Neural-network predictions for real and hypothetical materials.

compound & symmetry & method & average linear CTE at 300 K (r2SCAN) [×10⁻⁶ K⁻¹] \\
\hline
Sr21B6N20 & Pm & ML-r2SCAN, quasi-harmonic to first order & 11 \\